Calculated results with some random noise added

Crystal	Space group	System	Method	Remark	Result
ordered crystalline indium gallium zinc oxide	P2/m	Geᵢ migration, 2+ charge state	approximate HSE	-	migration barrier (along [0 1 0]) 1.63 eV
polar orthorhombic hafnium dioxide	Pca2₁	Arᵢ migration, neutral charge state	approximate HSE	-	migration barrier (along [1 0 0]) 1.52 eV
zinc-blende aluminium arsenide	F4̄3m	S–vacancy pair moving on the As sublattice, 2- charge state	approximate HSE	-	migration barrier (in all three dimensions) 2.64 eV
rutile germanium oxide	P4₂/mnm	Sᵢ migration, neutral charge state	approximate HSE	-	migration barrier (along [0 0 1]) 1.04 eV
BN	F-43m	Mn migration by the interstitial mechanism, zinc-blende, charge +2, unpaired electrons: 1	approximate HSE	If the spin changes on the way, to 3 unpaired electrons, the barrier in r2SCAN could be as low as 2.72 eV; If the spin changes on the way, to 3 unpaired electrons, the barrier in HSE06 could be as low as 2.59 eV	migration barrier (in all three dimensions) 3.25 eV
rock-salt zirconium mononitride	Fm3̄m	Al–vacancy pair moving on the Zr sublattice	approximate r²SCAN	The lowest form has the vacancy as far from the guest as the definition allows, so they may repel, and be kept together only by the definition	migration barrier (in all three dimensions) 4.14 eV
diamond-cubic elemental silicon	Fd3̄m	N–vacancy pair moving on the Si sublattice, 1- charge state, unpaired electrons: 2	approximate r²SCAN	-	migration barrier (in all three dimensions) 2.9 eV
zircon-type hafnium orthosilicate	I4₁/amd	Cᵢ migration, 4+ charge state	approximate r²SCAN	-	migration barrier (along [0 0 1]) 2.19 eV
θ-aluminium oxide	C2/m	Auᵢ migration, 1+ charge state	approximate HSE	-	migration barrier (along [0 1 0]) 0.32 eV
wurtzite zinc(II) oxide	P6₃mc	S–vacancy pair moving on the O sublattice, 2+ charge state	approximate r²SCAN	-	migration barrier (within the (0 0 1) plane) 1.8 eV
ordered zinc-blende GaInAs₂	P4̄m2	Cᵢ migration, 2+ charge state	approximate r²SCAN	-	migration barrier (within the (0 0 1) plane) 0.41 eV
zinc-blende ZnS	F4̄3m	Moᵢ migration, 3+ charge state, unpaired electrons: 3	approximate r²SCAN	-	migration barrier (in all three dimensions) 1.25 eV
WS2	P63/mmc	Sb migration by the interstitial mechanism, bulk 2H, charge 0, unpaired electrons: 1	approximate r²SCAN	r2SCAN's barrier changed by -0.34 eV from the smaller supercell to the larger, so it may not be converged in the cell's size	migration barrier (within the (0 0 1) plane) 0.86 eV
tetragonal zirconium oxide	P4₂/nmc	Nᵢ migration, 3- charge state	approximate r²SCAN	With this defect the whole of the smaller supercell can distort from the tetragonal structure, and fall in r2SCAN by 1.6 eV; The lowest form's or the saddle's largest moves, in the smaller cell and then in HSE06, add up to over 0.8 Å, so HSE06's value is less sure	migration barrier (in all three dimensions) 1.43 eV
zinc-blende boron monoarsenide	F4̄3m	Crᵢ migration, neutral charge state	approximate HSE	At the highest saddle the closed shell isn't the lowest electronic state; If the spin changes on the way, to 4 unpaired electrons, the barrier in r2SCAN could be as low as 1.86 eV; If the spin changes on the way, to 4 unpaired electrons, the barrier in HSE06 could be as low as 1.51 eV; If the spin changes on the way, to 2 unpaired electrons, the barrier in r2SCAN in the smaller cell could be as low as 2.58 eV	migration barrier (in all three dimensions) 3.51 eV
Si3N4	P63/m	Ca migration by the interstitial mechanism, β-phase, charge +2	approximate r²SCAN	-	migration barrier (along [0 0 1]) 0.2 eV
hexagonal lanthanum(III) oxide	P3̄m1	Taᵢ migration, 5+ charge state	approximate r²SCAN	-	migration barrier (within the (0 0 1) plane) 2.06 eV
ordered ferroelectric hafnium zirconate	Pc	Cᵢ migration, 2- charge state	approximate r²SCAN	-	migration barrier (along [1 0 0]) 1.44 eV
4H-carborundum	P6₃mc	B–vacancy pair moving on the C sublattice, 1- charge state	approximate r²SCAN	-	migration barrier (within the (0 0 1) plane) 4.17 eV
anatase titania	I4₁/amd	Bᵢ migration, 3+ charge state	approximate r²SCAN	-	migration barrier (in all three dimensions) 0.87 eV